Q: What does ML-r²SCAN with hybrid band edges give for the a-Mg₀.₈Ta₀.₂O₁.₃/4H-SiC heterojunction (remark: a learned potential made the glass; this method failed a lab check)?
A: The ΔE_c (Mg₀.₈Ta₀.₂O₁.₃ relative to 4H-SiC) is 0.36 eV.

Task: estimate the ML-r2SCAN result for the (111) face of Ta₅B₃ [#10].
Answer: meta-GGA (r2SCAN) adsorption energy for *S -3.48 eV